NiGeO3 (space group R-3), (11-20) surface; ML-r2SCAN; ionization potential: 6.7 eV
VNi20Al2B6 (space group F-43m); ML-r2SCAN; plasma frequency: 2.2 eV
PaTeCl2 (space group C2); ML-r2SCAN+rVV10; predicted band gap: 0.5 eV
a-Sb40Si50S10; ML-r2SCAN+D3 (remark: a learned potential made the glass); formation energy: 0.0 eV/atom
a-Al0.63Y0.21Si0.16O0.962N0.412; ML-r2SCAN (remark: a learned potential made the glass); static dielectric constant: 11
Pt2Pb3Se3S4 (space group Fm-3m); ML-HSE06 with spin-orbit coupling where it matters, averaged at 300 K, over all directions; mean hole mass in HSE06: 0.7 mₑ
PdTeSe (space group P-3m1), (01-12) surface; ML-r2SCAN; work function: 5.0 eV
platinum (111) (Fm-3m)/Nb3Se4 (10-10) (P63/m) interface; ML-r2SCAN+rVV10 (remark: this method failed a lab check); work of separation: 2.3 J/m²
CaSn0.75Ge0.25O3/potassium tantalate heterojunction on KTa0.25Nb0.75O3(001); an ML model of a dielectric-dependent hybrid + spin-orbit coupling (remark: this method failed a lab check); hole barrier from the first layer into the second: -0.4 eV
Li2V2Si5O13 (space group P-1); ML-r2SCAN; hole mass: 25 m_e
a-Ge31P11Te58; ML-r2SCAN+rVV10 (remark: a learned potential made the glass); Young's modulus: 24 GPa
CrPdIn (space group P-62m), (20-21) surface; ML-r2SCAN; surface energy: 1.2 J/m²
LiC (112) (Immm) with a zinc oxide (0001)B (P63mc) overlayer; ML-r2SCAN+rVV10 with HSE06 band edges; valence offset (film less substrate): 0.4 eV
Pnma LaCrO3(110) on Cmcm BaPdS2(010), fit 2; ML-r2SCAN+rVV10 with HSE06 band edges; valence offset (film less substrate): -1.3 eV
C3H5KN4O3S (space group P21/c), (010) surface; ML-r2SCAN+rVV10; ionization potential: 6.2 eV
B (space group Fd-3m), Mo substitutional (MoB); ML-r2SCAN (remark: further charges may be stable); transition level above valence band (+1/0): 1.4 eV
amorphous SiO2/HfO2 with a mixed-oxide dipole layer (50% Mg, 50% Sr, 10.9×10¹⁴ cations/cm²); ML-r2SCAN (remark: a learned potential made the glass; this method failed a lab check; the HfO2 is largely crystalline); threshold shift: -0.82 V
palladium (001) in contact with shcherbinaite-structured vanadium pentoxide (001); ML-r2SCAN+rVV10 with HSE06 band edges; electron barrier: 0.5 eV
Na5Ca2ScCu2SF10 (space group P-3m1); ML-HSE06; predicted band gap: 2.6 eV
BaMg2P2 (0001) (P-3m1) with a potassium azide (112) (I4/mcm) overlayer; ML-r2SCAN+rVV10 with HSE06 band edges; valence offset (film less substrate): -2.8 eV
Hf2Ti5FeCo2Ir4 (space group Immm); ML-r2SCAN; plasma frequency: 3.1 eV
Mo2SeS3 (space group P3m1), Mg at the Mo position (MgMo); ML-HSE06 (remark: further charges may be stable); transition level above valence band (0/-1): 0.4 eV
Mg2AlTlInGaSe8 (space group C2/c); ML-r2SCAN; electronic permittivity: 6.6
Cr(110) on NaF(001) (rock salt structure); ML-r2SCAN+rVV10 with HSE06 band edges; electron barrier: 3.0 eV
TaAlHgAu (space group C2221), (100) surface; ML-r2SCAN; work function: 4.5 eV
amorphous Hf0.8Zr0.2O1.22N0.52 in contact with 4H-SiC; ML-r2SCAN with hybrid band edges (remark: a learned potential made the glass; this method failed a lab check); electron barrier: 0.0 eV
titanium (0001) in contact with fluorite-structured ceria (111); ML-r2SCAN+rVV10 with HSE06 band edges; electron barrier: 0.7 eV
TlDyTe2 (space group R-3m), (01-15) surface, from the bulk band edges; ML-HSE06 (remark: 4f levels left out); ionization potential: 4.1 eV
amorphous Ta43Al41Hf16 oxide; ML-r2SCAN with HSE06's shift (remark: a learned potential made the glass; this method failed a lab check); predicted Tauc gap: 4.9 eV
barium titanate (210) (P4mm) with an arsenic telluride (100) (C2/m) overlayer, fit 2; ML-r2SCAN+rVV10 with HSE06 band edges; valence offset (film less substrate): 1.8 eV
Nd2Hf2O5Se2 (space group I4/mmm); ML-r2SCAN; hole mass: 0.7 m_e
RbLaO2 (10-14) (R-3m) with a NaInSe2 (10-14) (R-3m) overlayer, fit 3; ML-r2SCAN+rVV10 with HSE06 band edges; valence offset (film less substrate): 0.6 eV